Calculated results with some random noise added

{"compound": "C", "space_group": "Fd-3m", "system": "O substituting for C", "method": "approximate HSE06", "+2/+1 transition level relative to the CBM (downward) [eV]": 4.69}